# Learned estimates of DFT results for materials that may not exist (not calculations)

Crystal, Space group, Functional, Result
K3Y3Sb4 (potassium yttrium antimonide), I-43d, ML-DD-r2SCANH with spin-orbit coupling, difference between the lowest direct and fundamental band gaps (E_dir − Eg) in DD-r2SCANH 0.02 eV
Y-Fe-Au compound Y3Fe8Au, R3m, ML-r²SCAN, interband contribution to ε2 at 5 eV 7.3
Ba3Si6O9N4, P3, ML-r²SCAN, Young's modulus 143 GPa
TmPtF7 (thulium platinum fluoride), P2_1/c, ML-r²SCAN, Young's modulus 92 GPa
La4Sc2Cu2Sn3Te15, Cmc21, ML-r2SCAN+rVV10, mean atomic volume 31 Å³/atom
NbV2B3Rh3, Pnma, ML-r²SCAN, mean atomic volume 11 Å³/atom
Pd-Ti-Ag-Au compound PdTiAgAu, P-6, ML-r²SCAN, interband contribution to ε2 at 0.5 eV 59
ordered Hg0.5Zn0.5S, I-42d, ML-r²SCAN, phonon free energy at 50 K 32 meV/atom